Values estimated by a neural network for possibly hypothetical materials

When the (100) facet of La-Ru-Au compound La4RuAu (#15) is calculated with ML-r2SCAN, the surface energy γ is 0.71 J/m^2.